Rough figures, taken from calculations and perturbed at random.

The predicted E<sub>b</sub> (positive means attraction) for neutral defects for a fluorine-on-oxygen substitution adjacent to a fluorine-on-oxygen substitution in wurtzite OZn (P6<sub>3</sub>mc, No. 186), using approximate HSE06, is about -0.76 eV.
At the approximate r2SCAN level, the migration barrier for 3D diffusion for Zr migration by the interstitial mechanism in Sc2O3 (Ia-3, bixbyite, charge +4) is about 2.11 eV.
Entry for a Mo<sub>0.75</sub>W<sub>0.25</sub>Se<sub>2</sub>/WSTe heterobilayer: approximate r2SCAN+rVV10 with HSE06 band edges conduction band discontinuity ΔE<sub>c</sub> (positive if higher in Mo<sub>0.75</sub>W<sub>0.25</sub>Se<sub>2</sub>) = -0.83 eV.
For a Σ9(221) grain boundary in Cu with S for its tight atom, the per-defect segregation energy at the approximate r2SCAN (VASP, on a learned potential's structure, coarse mesh) level of theory is -0.4 eV.
The valence band discontinuity ΔE<sub>v</sub> (positive if higher in Al<sub>0.0625</sub>Ga<sub>0.9375</sub>As<sub>0.9375</sub>Sb<sub>0.0625</sub>) for the Al<sub>0.0625</sub>Ga<sub>0.9375</sub>As<sub>0.9375</sub>Sb<sub>0.0625</sub>/AlAsSb (Sb fraction 0.125) heterojunction (substrate: GaAs(001)), according to approximate HSE06 + SOC, is 0.5 eV.
